compound, space group, case, theory, formation energy [eV]
Ba3 O26 Ta16 Ti9, C2/c, "neutral O vacancy, O-rich", ML-DFT-r2SCAN, 5.5
O12 Sn3 Sr4 Zr1, P-1, "neutral Zr vacancy, Zr-rich", ML-DFT-r2SCAN, 16.5
C2 Hf3 La1 S2, P3m1, "neutral La vacancy, La-rich", ML-DFT-r2SCAN, 2.3
N2 Sb1 Sn3, P63/mmc, "neutral N vacancy, N-rich", ML-DFT-r2SCAN, 0.5
MoS3, P21/m, "neutral S vacancy, S-rich", ML-r²SCAN+rVV10, 1.0
Ca4 O7 Pb1 Ti1, P63mc, "neutral O vacancy, O-rich", ML-DFT-r2SCAN, 5.5
normal spinel MgIn2S4, -, "neutral S vacancy, S-rich", ML-r²SCAN+rVV10, 3.2
Ag2Te3Bi, R-3m, "neutral Ag vacancy, Ag-rich", ML-r²SCAN+rVV10, 0.5
Ba2 F1 Sb1, R-3m, "neutral Sb vacancy, Sb-rich", ML-DFT-r2SCAN, 3.3
pyrochlore Ca2Ru2O7, -, "neutral Ca vacancy, Ca-rich", ML-DFT-r2SCAN, 8.9
Ba2 Ga1 O6 Ta1, P21/c, "neutral O vacancy, O-rich", ML-DFT-HSE06, 5.6
Nb1 O6 Pr1 Ti1, P21/c, "neutral O vacancy, O-rich", ML-r²SCAN+U, 5.8
Cu6 Hf2 Se12 Si3 Ti1, P-1, "neutral Ti vacancy, Ti-rich", ML-DFT-r2SCAN, 2.0
TiNi2Te2, Pnma, "neutral Te vacancy, Te-rich", ML-r²SCAN+rVV10, 2.7
Ca1 O5 Sr4, I4/m, "neutral Ca vacancy, Ca-rich", ML-DFT-r2SCAN, 8.7
Be4V3ZnAgO13, P63mc, "neutral O vacancy, O-rich", ML-DFT-r2SCAN, 4.6
LaTiN3, P21/c, "neutral N vacancy, N-rich", ML-DFT-r2SCAN, 0.2
In4 La8 N3 Sr2, P4/mmm, "neutral N vacancy, N-rich", ML-DFT-r2SCAN, 3.4
BaGa2, Fd-3m, "neutral Ba vacancy, Ba-rich", ML-DFT-r2SCAN, 1.6
Co4 Fe3 Ge1, P4/nmm, "neutral Co vacancy, Co-rich", ML-DFT-r2SCAN, 1.3
LaSr2O4, C2/c, "neutral O vacancy, O-rich", ML-DFT-r2SCAN, 0.8
Ca2 N1 Zn1, Cmcm, "neutral N vacancy, N-rich", ML-DFT-r2SCAN, 2.1
Au6 In1 Sb1, P4/mmm, "neutral In vacancy, In-rich", ML-DFT-r2SCAN, 0.5
Ba2Ca4S5, C2/m, "neutral S vacancy, S-rich", ML-r²SCAN+rVV10, 5.4
Pa1 Pt1 Rb1 Te3, Cmcm, "neutral Te vacancy, Te-rich", ML-r²SCAN+rVV10, 2.5
CaNb2O6, Pbcn, "neutral Ca vacancy, Ca-rich", ML-DFT-r2SCAN, 11.5
BaCoC2, Amm2, "neutral C vacancy, C-rich", ML-DFT-r2SCAN, 1.6
N2 W1 Y1, P-1, "neutral N vacancy, N-rich", ML-DFT-r2SCAN, 2.7
Ba1 Cr2 O8 Sr1, R-3, "neutral Ba vacancy, Ba-rich", ML-DFT-r2SCAN, 12.0
O3 Pb1 Ti1, I4/m, "neutral O vacancy, O-rich", ML-DFT-r2SCAN, 4.6
O5 Pt1 Sn3, P21/c, "neutral O vacancy, O-rich", ML-r²SCAN+rVV10, 3.6
Ag2 Br2 Cs1 I1, P21/m, "neutral Br vacancy, Br-rich", ML-r²SCAN+rVV10, 2.5